Estimated by a model fitted to DFT

At the ML-predicted r2SCAN+rVV10 level, tetragonal Ba3SiO5 (110)/pyrochlore La2Sn2O7 (100) shows a W_sep of 2.23 J m⁻².
According to ML-predicted r2SCAN+rVV10, tetragonal ZnGeP2 (101)/cubic AlP (110) has a W_sep of 1.11 J m⁻².
At the ML-predicted r2SCAN+rVV10 level, orthorhombic V3B4 (001)/hexagonal InGaO3 (10-12) (remark: this method failed a lab check: work of separation) shows a W_sep of 3.32 J m⁻².
According to ML-predicted r2SCAN+rVV10, Pbcn Mo2C(010) on Pm-3m YbIn(111) has a W_sep of 3.12 J m⁻².
At the ML-predicted r2SCAN+rVV10 level, trigonal SrSb2O6 (10-12)/tetragonal Cu2WS4 (001) shows a W_sep of 0.3 J m⁻².
At the ML-predicted r2SCAN+rVV10 level, fcc Pb (110)/cubic Lu2Ti2O7 (110) (remark: this method failed a lab check: work of separation) shows a W_sep of 0.56 J m⁻².
According to ML-predicted r2SCAN+rVV10, cubic SrPd2 (111)/hexagonal Nd (0001) has a W_sep of 1.87 J m⁻².
According to ML-predicted r2SCAN+rVV10, cubic SnTe (111)/rhombohedral NaLuS2 (0001) has a W_sep of 0.62 J m⁻².
At the ML-predicted r2SCAN+rVV10 level, cubic NiMnSb (110)/cubic Rb2PtCl6 (110) (remark: this method failed a lab check: work of separation) shows a W_sep of 1.14 J m⁻².
At the ML-predicted r2SCAN+rVV10 level, orthorhombic CaAg (111)/tetragonal Sr2ZnN2 (001) (remark: this method failed a lab check: work of separation) shows a W_sep of 1.1 J m⁻².
At the ML-predicted r2SCAN+rVV10 level, rhombohedral PdCoO2 (01-12)/D03 Fe3Al (111) shows a W_sep of 3.17 J m⁻².
According to ML-predicted r2SCAN+rVV10, monoclinic Ta2Se3 (10-1)/hexagonal Pt2Ge (10-11) has a W_sep of 1.17 J m⁻².
At the ML-predicted r2SCAN+rVV10 level, hcp Lu (0001)/orthorhombic IrGe (001) shows a W_sep of 4.51 J m⁻².
At the ML-predicted r2SCAN+rVV10 level, tetragonal Ni3P (110)/cubic LaMg (100) shows a W_sep of 2.85 J m⁻².
According to ML-predicted r2SCAN+rVV10, I4/mmm TiAl3(101) on I4/mmm In(101) has a W_sep of 2.06 J m⁻².
At the ML-predicted r2SCAN+rVV10 level, hexagonal Nb3Se4 (10-10)/hexagonal V2AlC (0001) shows a W_sep of 2.35 J m⁻².
According to ML-predicted r2SCAN+rVV10, rutile RuO2 (110)/tetragonal Ta3B2 (100) has a W_sep of 4.99 J m⁻².
At the ML-predicted r2SCAN+rVV10 level, P-3m1 NiTe2(0001) on Im-3m V(110) shows a W_sep of 2.67 J m⁻².
According to ML-predicted r2SCAN+rVV10, tetragonal TiAlN2 (001) [rock salt (100)]/rhombohedral Sb (0001) has a W_sep of 0.94 J m⁻².
According to ML-predicted r2SCAN+rVV10, Fe (110) on Ta-terminated TaB2 (0001) (remark: this method has passed no lab check, and failed one on pairs that react) has a W_sep of 5.12 J m⁻².
At the ML-predicted r2SCAN+rVV10 level, rhombohedral NaHF2 (11-20)/orthorhombic TlF (100) shows a W_sep of 0.26 J m⁻².
At the ML-predicted r2SCAN+rVV10 level, Pna21 ZnSiN2(100) on R-3m AgScO2(01-12) shows a W_sep of 1.73 J m⁻².
At the ML-predicted r2SCAN+rVV10 level, Pt3Sn (111) on Li2SiO3 (100) (remark: this method failed a lab check: a work of adhesion's change between two substrates) shows a W_sep of 0.58 J m⁻².
At the ML-predicted r2SCAN+rVV10 level, cubic MgAu (110)/tetragonal PdHg (101) shows a W_sep of 1.96 J m⁻².